| Compound | Space group | Theory | E_form [eV atom⁻¹] |
|---|---|---|---|
| Pt3Au3Te8 | R-3m | ML-r²SCAN+rVV10 | -0.2 |
| BaCo2 | Fd-3m | ML-r²SCAN+rVV10 | 0.3 |
| BaHfCuAs3 | Cmcm | ML-r²SCAN | -0.9 |
| CeDy5 | Amm2 | ML-r²SCAN+rVV10 | 0.0 |